Neural-network predictions for real and hypothetical materials:

With ML-r2SCAN, we obtain for LaPO4 [Pnma, orthorhombic] (for T = 300 K) an isotopically pure lattice thermal conductivity of 2.5 W/(m K).
Calculations on C7H15NO4 [P21] with ML-r2SCAN yield a mean lattice thermal conductivity with one isotope of each element at 300 K by the Boltzmann equation in r2SCAN of 1.5 W/(m K).
Calculations on InSe3 [P-1, triclinic] (temperature: 300) with ML-r2SCAN+rVV10 yield a mean lattice thermal conductivity with one isotope of each element at 300 K by the Boltzmann equation in r2SCAN of 1.1 W/(m K).
Calculations on Sc2GaN3 [P6_3mc, hexagonal] (for T = 300 K) with ML-r2SCAN yield an isotopically pure lattice thermal conductivity of 30 W/(m K).
Calculations on S3MgFe2(CO3)6 [P-1, triclinic] (for T = 300 K) with ML-r2SCAN+U yield an isotopically pure lattice thermal conductivity of 2.4 W/(m K).
With ML-r2SCAN+U, we obtain for TiTl4CrCl10 [Imma] (at 300 K) an isotopically pure lattice thermal conductivity of 0.4 W/(m K).
Calculations on BaHfN2 [P4/nmm, tetragonal] (for T = 300 K) with ML-r2SCAN yield an isotopically pure lattice thermal conductivity of 7 W/(m K).
With ML-r2SCAN, we obtain for PbBi2Nb2O9 [Cmc2_1, orthorhombic] (for T = 300 K) an isotopically pure lattice thermal conductivity of 1.1 W/(m K).
With ML-r2SCAN, we obtain for MgGa2SnN4 [Pmn2_1, orthorhombic] (for T = 300 K) an isotopically pure lattice thermal conductivity of 70 W/(m K).
With ML-r2SCAN+rVV10, we obtain for TlBe2BS4 [Pmn2_1, orthorhombic] a mean lattice thermal conductivity with one isotope of each element at 300 K by the Boltzmann equation in r2SCAN of 2.9 W/(m K).
Calculations on YCu3Sc2S6 [P2_1/m, monoclinic] (temperature: 300) with ML-r2SCAN yield a mean lattice thermal conductivity with one isotope of each element at 300 K by the Boltzmann equation in r2SCAN of 1.5 W/(m K).
With ML-r2SCAN+rVV10, we obtain for Be4Se3S [Pmn21] (temperature: 300) a mean lattice thermal conductivity with one isotope of each element at 300 K by the Boltzmann equation in r2SCAN of 65 W/(m K).
Calculations on SnAs2O6 [P-31m] (at 300 K) with ML-r2SCAN yield an isotopically pure lattice thermal conductivity of 9 W/(m K).
Calculations on Tm6Mg5Se4S10 [P-6m2, hexagonal] with ML-r2SCAN yield a mean lattice thermal conductivity with one isotope of each element at 300 K by the Boltzmann equation in r2SCAN of 4 W/(m K).
Calculations on ZnZr6Cl12 [R-3] (temperature: 300) with ML-r2SCAN+rVV10 yield a mean lattice thermal conductivity with one isotope of each element at 300 K by the Boltzmann equation in r2SCAN of 1.9 W/(m K).
With ML-r2SCAN, we obtain for Nd3ScO6 [R-3, rhombohedral] (for T = 300 K) an isotopically pure lattice thermal conductivity of 8 W/(m K).